Calculated results with some random noise added

approximate HSE06 gives an empty O lattice site with one Hf atom in place of a host In atom as its nearest neighbour in InGaZnO4 (P2/m) (an ordered alloy) a charge-conserving binding energy for Hf_In(+1) + v_O(+2) → Hf_In–v_O(+3) of -0.43 eV.

approximate HSE06 predicts that C substituting for O next to In on the Ga site in β-Ga2O3 (remark: C_O–In_Ga(+4) may not be converged) has an energy lowering upon pairing, C_O(+4) + In_Ga(0) → C_O–In_Ga(+4) of -0.78 eV.

approximate HSE06 predicts that an extra O atom between lattice sites in the first coordination shell of O at an interstitial site in diamond-cubic Ge (Fd-3m) has a binding energy (positive if they attract) (O_i(0) + O_i(0) → O_i–O_i(0)) of 0.45 eV.

approximate HSE06 predicts that interstitial C next to interstitial C in 4H-SiC (P63mc) has a charge-neutral pair binding energy of 5.37 eV.

approximate HSE06 predicts that a vacancy on the N sublattice and the H interstitial on neighbouring sites in cubic BN (remark: v_N–H_i can rearrange into a lower defect; v_N can rearrange into a lower defect) has a binding energy for all-neutral constituents of 5.62 eV.

approximate HSE06 gives carbon replacing a silicon atom paired with an extra, interstitial hydrogen atom in diamond cubic Si (Fd-3m) a pair binding energy (C_Si(0) + H_i(-1) → C_Si–H_i(-1)) of 0.94 eV.

approximate HSE06 predicts that the In_Ga-Mn_Ga pair in wurtzite GaN has an association energy for In_Ga(0) + Mn_Ga(+2) → In_Ga–Mn_Ga(+2) of 0.14 eV.

approximate HSE06 predicts that the nearest-neighbour pair of Si occupying one Hf site and Ta on the Hf sublattice in polar orthorhombic HfO2 has an energy gain upon Si_Hf(0) + Ta_Hf(+1) → Si_Hf–Ta_Hf(+1) of 0.41 eV.